Surrogate-model predictions for materials that may not exist (not simulated directly):

We ran ML-r²SCAN on hexagonal H1 N1 Zr1 in P6/m, hexagonal and found that its mean phonon frequency is 645 cm-1.
We ran ML-r²SCAN on cubic Ir1 Mo1 O7 Ra2 in I213, cubic and found that its mean phonon frequency is 317 cm-1.
When trigonal O6 Sr1 W1 Zr1 in P-31c, trigonal is calculated with ML-r²SCAN, the mean phonon frequency is 352 cm-1.
When KMn2Tl2F10 in R3 is calculated with ML-r²SCAN+U, the mean phonon frequency is 228 cm-1.
We ran ML-r²SCAN on trigonal Al1 Bi1 O6 Se1 in P-31c, trigonal and found that its mean phonon frequency is 410 cm-1.
When orthorhombic Ca4 O15 S5 Zr8 in Cmcm, orthorhombic is calculated with ML-r²SCAN, the mean phonon frequency is 317 cm-1.
We ran ML-r²SCAN+rVV10 on Zn3In2Te6 in P321 and found that its mean phonon frequency is 116 cm-1.
We ran ML-r²SCAN+rVV10 on tetragonal As12 Ca3 P6 Sb1 Sr3 in P-4m2, tetragonal and found that its mean phonon frequency is 173 cm-1.